Machine-learning estimates, not calculations

P42/nmc Nb4O5(100) on R-3c AlF3(10-14) | ML-estimated r2SCAN+rVV10 (remark: this method failed a lab check: work of separation) | separation work: 2.3 J m⁻²
Ag(001)/K-ended KMgF3(001) (cubic perovskite type) | ML-estimated r2SCAN+rVV10 (remark: this method failed a lab check: a work of adhesion's change between two substrates) | ideal work of separation (W_sep): 0.3 J m⁻²
In(101) [I4/mmm] on top of Zr3O(11-23) [R-3c] | ML-estimated r2SCAN+rVV10 | separation work: 2.6 J m⁻²
I4/mcm Zr2Ni(110) on P-3m1 TiSe2(0001) | ML-estimated r2SCAN+rVV10 | separation work: 2.4 J m⁻²
VNi3(001) [I4/mmm] on top of BaSnF6(01-12) [R-3] | ML-estimated r2SCAN+rVV10 (remark: this method failed a lab check: work of separation) | separation work: 1 J m⁻²
WC(10-11) [P-6m2] on top of RbNdSe2(0001) [R-3m] | ML-estimated r2SCAN+rVV10 (remark: this method failed a lab check: work of separation) | separation work: 0.4 J m⁻²
Co2B(101) [I4/mcm] on top of RbSmS2(10-14) [R-3m] | ML-estimated r2SCAN+rVV10 (remark: this method failed a lab check: work of separation) | separation work: 1.4 J m⁻²
ThNi2(10-10) [P6/mmm] on top of Pt3Si(10-1) [C2/m] | ML-estimated r2SCAN+rVV10 | separation work: 3.8 J m⁻²
PrMg2(100) [Fd-3m] on top of V3B4(110) [Immm] | ML-estimated r2SCAN+rVV10 | separation work: 3.1 J m⁻²
P63/mmc Re(0001) on P4/mcc TaTe4(100) | ML-estimated r2SCAN+rVV10 | separation work: 1.3 J m⁻²
CuInO2(01-12) [R-3m] on top of AlGaN2(010) [Pmc21] [wurtzite (10-10)] | ML-estimated r2SCAN+rVV10 | separation work: 1.4 J m⁻²
NaHoS2(10-14) [R-3m] on top of ZrO2(001) [P42/nmc] | ML-estimated r2SCAN+rVV10 | separation work: 0.7 J m⁻²
Co(0001) on MoN-ended MoN(11−20) (δ-MoN structure) | ML-estimated r2SCAN+rVV10 (remark: this method has passed no lab check, and failed one on pairs that react) | ideal work of separation (W_sep): 3.5 J m⁻²
ZnIn2Se4(100) [I-4] on top of HfGeTe4(010) [Cmc21] | ML-estimated r2SCAN+rVV10 | separation work: 0.2 J m⁻²
Hf5Si3(10-11) [P63/mcm] on top of Ti6Ge5(011) [Ibam] | ML-estimated r2SCAN+rVV10 | separation work: 4.1 J m⁻²
Te2SO7(010) [Pmn21] on top of KGa3(112) [I-4m2] | ML-estimated r2SCAN+rVV10 | separation work: 0.6 J m⁻²
Ca(111) [Fm-3m] on top of Cu2MgSiSe4(010) [Pmn21] | ML-estimated r2SCAN+rVV10 (remark: this method failed a lab check: work of separation) | separation work: 1.7 J m⁻²
CrO2(100) [P42/mnm] on top of RuB2(100) [Pmmn] | ML-estimated r2SCAN+rVV10 | separation work: 2.6 J m⁻²
AlTi4N3(0001) [P63/mmc] on top of Co2MnSi(111) [Fm-3m] | ML-estimated r2SCAN+rVV10 | separation work: 4.9 J m⁻²
NaCl(100) [Fm-3m] on top of WO3(001) [P4/nmm] | ML-estimated r2SCAN+rVV10 | separation work: 0.2 J m⁻²
P63/mmc Zn(0001) on P21/c HfO2(10-1) | ML-estimated r2SCAN+rVV10 (remark: this method failed a lab check: work of separation) | separation work: 0.8 J m⁻²
P63/mmc TaS2(0001) on Pa-3 CuS2(100) | ML-estimated r2SCAN+rVV10 | separation work: 0.3 J m⁻²
Cc Cu2SiS3(010) on P21/c La2SiO5(10-1) | ML-estimated r2SCAN+rVV10 | separation work: 1.2 J m⁻²
Zr2InN(0001) [P63/mmc] on top of Ca3GeO(011) [Imma] | ML-estimated r2SCAN+rVV10 (remark: this method failed a lab check: work of separation) | separation work: 2.7 J m⁻²
VIr3(100) [Pm-3m] on top of SiC(111)B [F-43m] | ML-estimated r2SCAN+rVV10 (remark: this method failed a lab check: work of separation) | separation work: 4.9 J m⁻²
Cu3Au(111)/TiN(110) (rock salt type) | ML-estimated r2SCAN+rVV10 (remark: this method has passed no lab check, and failed one on pairs that react) | ideal work of separation (W_sep): 2.6 J m⁻²
Pm-3m ScRh3(100) on P63/mmc La(0001) | ML-estimated r2SCAN+rVV10 | separation work: 4.3 J m⁻²
Pa(110) [I4/mmm] on top of NiSi(011) [Pnma] | ML-estimated r2SCAN+rVV10 | separation work: 3.9 J m⁻²
Al(110) [Fm-3m] on top of TiSi2(001) [Fddd] | ML-estimated r2SCAN+rVV10 | separation work: 2.3 J m⁻²
Nb2Se(001) [C2/m] on top of ZrGeO4(001) [I41/a] | ML-estimated r2SCAN+rVV10 (remark: this method failed a lab check: work of separation) | separation work: 1 J m⁻²
RbO(001) [Immm] on top of ZnGa2Te4(100) [I-4] | ML-estimated r2SCAN+rVV10 | separation work: 0.3 J m⁻²
Fm-3m LaSb(100) on Pm-3n W(100) | ML-estimated r2SCAN+rVV10 | separation work: 2.4 J m⁻²